trigonal LuTi2Fe6Ni3 in P-3m1, (10-10) surface plane / ML-r²SCAN / surface energy 2.18 J/m²
orthorhombic Sc2IrSi3 in Fmmm / ML-r²SCAN / bulk modulus 129 GPa
junction between Cd0.5625Hg0.4375S and In0.5Al0.4375Ga0.0625As0.875Sb0.125 (substrate: InP(001)) / ML-HSE06 + spin-orbit coupling (remark: this method failed a lab check) / hole barrier from the first layer into the second -0.94 eV
orthorhombic Ti4Pd3Si in Pmm2, (0 1 0) surface plane / ML-RPBE / adsorption energy of N by RPBE -2.03 eV
FePt(101) covered by ZrB2(10-11) / ML-r²SCAN+rVV10 (remark: this method failed a lab check) / work of separation 3.86 J/m²
monoclinic Ag2MgGeSeS3 in P2_1/m / ML-r²SCAN / bulk modulus 50.6 GPa
CsRb3BeP2 in Pmmn, (010) surface, from the bulk band edges / ML-r²SCAN+rVV10 / ionization potential 1.82 eV
Rb2NaP in P63/mmc, (0001) surface / ML-r²SCAN+rVV10 / ionization potential 1.65 eV